Machine-learning estimates, not calculations

Q: What does estimated r²SCAN+rVV10 give for a film of cubic V(110) on orthorhombic LaBO₃(100) (remark: this method failed a lab check: work of separation)?
A: The work of separation is 1.75 J/m^2.